# Predictions of a model fitted to DFT for possibly hypothetical materials

When Au3V (No. 59) is calculated with ML-r2SCAN, the resistivity ρ at 300 K is 48 micro-ohm cm.
We ran ML-HSE06 on C2DyKO6 (No. 15) and found that its static dielectric constant is 7.6.
We ran ML-r2SCAN on ThFeC (P42/mmc) and found that its intraband plasma energy at the r2SCAN level is 2.00 eV.
We ran ML-HSE06 on a C dopant on a S site in Bi2STe2 (No. 166) (remark: further charges may be stable) and found that its E(0/-) - E_VBM is 0.28 eV.
When the (10-12) surface of Cs2Sn2S3 (P63/mmc) is calculated with ML-r2SCAN+rVV10, the valence band maximum below the vacuum level is 3.49 eV.
When the In0.625Al0.375As0.875P0.125/AlAs heterojunction, strained to InP (001) is calculated with ML-HSE06+SOC (remark: this method failed a lab check), the barrier height for holes going from In0.625Al0.375As0.875P0.125 to AlAs is 0.16 eV.
We ran ML-r2SCAN+rVV10 with HSE06 band edges on Fm-3m K2O(110) on I-42d CuInS2(110) and found that its barrier height for holes going from K2O to CuInS2 is -0.44 eV.
When the (110) surface of CuAlTeS (I212121) is calculated with ML-r2SCAN, the specific surface energy is 0.38 J m⁻².
We ran ML-HSE06+SOC on the Al0.0625Ga0.9375As0.5625Sb0.4375/Ge heterojunction, strained to In0.625Al0.375As (001) (remark: this method failed a lab check) and found that its barrier height for electrons going from Al0.0625Ga0.9375As0.5625Sb0.4375 to Ge is -0.28 eV.
When La4O4S3 (No. 38) is calculated with ML-r2SCAN, the electronic dielectric permittivity εel (r2SCAN meta-GGA) is 5.34.
When B2O6SnZn2 (No. 56) is calculated with ML-HSE06, the estimated Eg is 4.28 eV.
We ran ML-r2SCAN+rVV10 on monoclinic V2Se9(110) with a bcc W(100) overlayer (remark: this method failed a lab check) and found that its interface separation energy is 3.80 J m⁻².
We ran ML-r2SCAN on the In2S3 (011) surface (No. 71) and found that its specific surface energy is 0.24 J m⁻².
When Mg migration by the vacancy mechanism in CaMg4 (Immm) (path: the easiest) is calculated with ML-r2SCAN on a learned potential's paths, the activation energy for migration is 0.36 eV.
We ran ML-r2SCAN+rVV10 with HSE06 band edges on the cubic ZnSe(110)/rhombohedral MgB9N(0001) heterojunction and found that its barrier height for holes going from ZnSe to MgB9N is -0.61 eV.
When Mg(0001) on TiO2(110) (brookite structure) is calculated with ML-r2SCAN+rVV10 (remark: this method failed a lab check), the work of interfacial separation per unit area is 1.43 J m⁻².